Estimates, from a fitted model

For each compound: ML-estimated band gap [eV]; ML-estimated heat conductivity [W/(m K)]; ML-estimated formation enthalpy [eV/atom]
Ag2GeO3: 2.0, 1.2, -1.01
CsCd3SnAsS8: 2.5, 0.69, -0.68
BiBSeO6 [P312, no. 149]: 3.7, 3.4, -1.44
DyOF: 6.8, 5.1, -4.22
Mg0.1Hg0.9S: 1.3, 0.79, -0.37
SmKSeO: 3.4, 2.8, -2.57
Ag9SbSeS3Br4: 1.4, 0.19, -0.33
RbMnC2.8Na0.2O3: 2.6, 2.4, -1.22